# Learned estimates of DFT results for known or invented materials (not simulated directly)

ML-r2SCAN meta-GGA run on Cr1 Mn1 N2 in P-4m2 finished: shear modulus = 66 GPa
ML-r2SCAN+U run on Bi3 Fe5 K10 Nd2 O20 in Pca2_1 finished: shear modulus = 25.9 GPa